These calculated values have been blurred a little, so none is exact.

The approximate r²SCAN+rVV10 with HSE06 band edges functional places the VBO (In2Se3-up relative to In2Se3-down) for In2Se3-down on In2Se3-up (remark: unreliable, as it has next to no gap; this method failed a lab check: barrier for holes) at about -1.01 eV.
The short answer is that the approximate DFT-r2SCAN interfacial segregation energy relative to bulk Si0.5Ge0.5 for Be replacing Ge or Si at the interface between Si0.5Ge0.5 and the Si(111) substrate (1.95·10¹⁴ at./cm²) (remark: the alloy is an ordered stand-in) is 0.06 eV.
Our approximate DFT-r2SCAN estimate of the average segregation energy per defect for a Σ13(320) grain boundary in Mo, second form, with C in hole 1 and C in hole 2 is -2.4 eV.
Our approximate DFT-r2SCAN estimate of the lowest energy found at a separation of 4.14 Å relative to the nearest-neighbor pair (charge state +2) for a pair made of Re replacing W and Cl replacing Se (ReW–ClSe) in 2H-WSe2 (P63/mmc) is about -0.13 eV.
Result for migration of the K interstitial in rhombohedral YOF (R-3m, 1+ charge state), approximate DFT-HSE06 level, migration barrier in the (0 0 1) plane: 2.81 eV.
Based on approximate HSE06 + SOC, the segregation energy E_seg from the bulk for the S-doped a-Ti0.50Si0.50/Si contact (wide sample 3, dopant on Si site 7 in plane 1, coordination: 5 Ti + 2 Si) is estimated at about -2.76 eV.
